Rough figures, taken from calculations and perturbed at random

When Al on Hf's site next to Ti on Hf's site in HfO2 (Pca21) is calculated with approximate HSE06 (remark: Al_Hf–Ti_Hf(-8) may not be converged; some electrons of Al_Hf–Ti_Hf(-8) may be the host's own), the Eb (positive if bound) for EF at the CBM is 0.36 eV.